compound & symmetry & functional & shear modulus of elasticity [GPa] \\
\hline
B$_2$N$_3$Ni$_2$Y$_3$ & I4/mmm, No. 139 & ML-r2SCAN meta-GGA & 116 \\